Estimated by a model fitted to DFT

estimated r2SCAN+rVV10 run on YRh2(100) (Fd-3m)/Bi2Ir2O7(100) (Fd-3m) finished: work of separation = 4.34 J/m²
estimated r2SCAN+rVV10 run on Ti2N(210) (P4_2/mnm)/Co2FeAl(110) (Fm-3m) finished: work of separation = 4.04 J/m²
estimated r2SCAN+rVV10 run on Fe(110) (Im-3m)/HoTe(100) (Fm-3m) finished: work of separation = 2 J/m²
estimated r2SCAN+rVV10 run on Ta(111) (Im-3m)/BeTe(111)A (F-43m) (remark: this method failed a lab check: work of separation) finished: work of separation = 3.14 J/m²